According to ML-r2SCAN+rVV10 and r2SCAN, In2P4Sr3 (C2/c) has a valence-band Fröhlich constant of 0.86.
At the ML-r2SCAN+rVV10 and r2SCAN level, F5KS (Pnma) shows a valence-band Fröhlich constant of 16.5.
According to ML-r2SCAN meta-GGA, Ra7SrO16 (P3m1) has a valence-band Fröhlich constant of 9.2.
According to ML-r2SCAN+rVV10 and r2SCAN, HfMo2O8 (P-3m1) has a valence-band Fröhlich constant of 5.1.
At the ML-r2SCAN+rVV10 and r2SCAN level, AgGaTe4Zn2 (I-42m) shows a valence-band Fröhlich constant of 0.35.
According to ML-r2SCAN meta-GGA, CaInLaN3Sc (R3m) has a valence-band Fröhlich constant of 1.23.
At the ML-r2SCAN meta-GGA level, K3Cu(CN)4 (R3c) shows a valence-band Fröhlich constant of 18.7.
At the ML-r2SCAN+rVV10 and r2SCAN level, BOCu (P1) shows a valence-band Fröhlich constant of 0.59.